Al$_{2}$GeS (space group I$\bar{4}$2d), (110) facet
functional: an ML model of the study of adsorption in HSE06+D4 (starting from r2SCAN's structures)
adsorption energy of H by HSE06+D4: -0.15 eV

manganese arsenide (MnAs$_{2}$) (space group Pnnm), (101) facet
functional: an ML model of the study of adsorption in HSE06 (starting from r2SCAN's structures)
adsorption energy of OH by HSE06: 0.22 eV